Machine-learning estimates, not calculations

We ran estimated r²SCAN+rVV10 on fcc Cu(110) deposited on orthorhombic Bi2TeO6(110) (remark: this method failed a lab check: work of separation) and found that its work of separation is 1.93 J/m². We ran estimated r²SCAN+rVV10 on the Cu(001)/FeB-type TiB(210) interface (remark: this method has passed no lab check, and failed one on pairs that react) and found that its work of separation is 3.65 J/m². We ran estimated r²SCAN+rVV10 on cubic HoTl(111) deposited on hexagonal YCu5(11-21) and found that its work of separation is 2.56 J/m². When P63/mmc Sr(10-11) on I4/mmm In(110) is calculated with estimated r²SCAN+rVV10, the work of separation is 1.51 J/m². When orthorhombic KAuO2(001) deposited on monoclinic Bi2O3(010) is calculated with estimated r²SCAN+rVV10, the work of separation is 0.25 J/m². We ran estimated r²SCAN+rVV10 on monoclinic Ga4GeO8(001) deposited on trigonal Ag2BaS2(0001) and found that its work of separation is 0.58 J/m². We ran estimated r²SCAN+rVV10 on Fe2P-type Pd2Si(11-21) deposited on B2 NdCd(111) and found that its work of separation is 2.61 J/m². When triclinic CaGe2O5(100) deposited on tetragonal CuInS2(103) is calculated with estimated r²SCAN+rVV10, the work of separation is 0.72 J/m².